Surrogate-model predictions

estimated r2SCAN+rVV10 gives PbI$_{2}$(0001) [4H polytype] deposited on TlI(010) a W$_{sep}$ of 0.2 J/m^2.
estimated r2SCAN+rVV10 predicts that GaSb(100) deposited on CaHBr(001) has a W$_{sep}$ of 0.16 J/m^2.